A fitted model's guesses for known or invented materials (not calculations)

holmium orthovanadate (space group C2/c, no. 15); ML-r2SCAN meta-GGA; upper limit of the phonon spectrum 935 1/cm